Estimated by a model fitted to DFT

I on O's site next to a vacancy of Hf in monoclinic HfO2 in P21/c was studied in estimated HSE06 (remark: shallow levels aren't counted), where its (+/-) charge transition level above the VBM equals 2.23 eV. Within estimated HSE06, the Bi_C–N_C complex in 4H-SiC is found to have a binding energy (positive means attraction) for (Bi_C–N_C)[2+] formed from Bi_C[+] + N_C[+] of -0.14 eV.